The following values are all machine-learning estimates of the named functional's results, rather than calculations or measurements. Some random noise has been added.

For a single Ag atom replacing Si with Cd on the Si sublattice as its nearest neighbour in SiGe (F-43m), the ML-predicted HSE06 neutral-state binding energy is 0.29 eV.
ML-predicted HSE06 predicts the pairing energy (isolated neutral defects minus neutral pair, positive if bound) for a complex of the Cu-on-Al substitution and In occupying one Al site at nearest-neighbour separation in Al2O3 (C2/m) to be 0.7 eV.
Q: What is the ML-predicted r2SCAN relaxed work of separation (impurity left on the energetically preferred surface) for a layer of TiN(001) on a substrate of caesium chloride-type RuSi(110) with Mn at a coverage of 0.25 ML sandwiched between them (remark: not checked against measurements)? A: about 2.2 J/m².
In this work, the pair binding strength (energy by which the neutral pair lies below its separate neutral constituents) for interstitial vanadium as a nearest neighbour of interstitial F in germanium at the ML-predicted HSE06 level is 1.33 eV.
At the ML-predicted r2SCAN+rVV10 level, the interfacial work of separation (both surfaces relaxed, impurity retained by the one that binds it more strongly) for the Ru(0001)/Zr-ended aluminium diboride-type ZrB2(0001) stack with an amount of Mg equivalent to 0.38 ML between the layers (remark: this method has passed no lab check, and failed one on pairs that react) is 2.2 J/m2.
In the case of the Zn-on-Si substitution at the interface of Si(001) with an overlayer of amorphous Hf2La2O7 (remark: an idealized interface; a learned potential made the glass), the dopant segregation energy from ML-predicted r2SCAN is 0.0 eV.
The ML-predicted r2SCAN+rVV10 relaxed work of separation for the Au(111)/Mo-ended Mo2B(001) (CuAl2 structure) interface with 3.3e14 C atoms per square centimetre (remark: this method has passed no lab check, and failed one on pairs that react) is 2.7 J/m2.
Within ML-predicted r2SCAN, the bulk-to-interface transfer energy (dopant energy at the best interface site minus that in the semiconductor) for interstitial Sc where In (body-centred tetragonal) meets Si(110) (remark: an idealized interface) comes to -2.6 eV.
Modelling the Pb(001)-on-LiNbO3(11-20) (lithium niobate structure) interface carrying H at a dose of 1.3e15 cm^-2 (remark: this method failed a lab check: a work of adhesion's change between two substrates) with ML-predicted r2SCAN+rVV10, one finds that the relaxed adhesion energy (work per area to split the interface, minimized over which surface keeps the impurity) is 0.4 J/m2.
[ML-predicted HSE06] The defect-defect binding energy for the Zn_i defect adjacent to H substituting for Ge in SiGe, ordered as zinc blende (the real alloy is random) (remark: all defects neutral) is 3.9 eV.
The film-substrate work of separation (including relaxation, with the impurity remaining on the surface where it is more stable) obtained with ML-predicted r2SCAN+rVV10 for Ag(111) on rutile-type OsO2(101) with 5.1e14 atoms/cm² of Al where the two meet (remark: this method has passed no lab check, and failed one on pairs that react) is about 1.5 J/m2.
Property: work of adhesion (energy per area to part the interface into relaxed surfaces, leaving the impurity where the energy is lower); system: the RuAl(110)/B-ended ZrB2(0001) (aluminium diboride structure) interface with F at a coverage of 3/4 ML (remark: this method has passed no lab check, and failed one on pairs that react); ML-predicted r2SCAN+rVV10 value: 0.50 J/m².
For reference, the ML-predicted r2SCAN interface segregation energy (lowest-energy interface site minus semiconductor bulk site) for substitutional N at the junction of PtGa2 (fluorite type) and Ge(111) (remark: an idealized interface) is -0.5 eV.
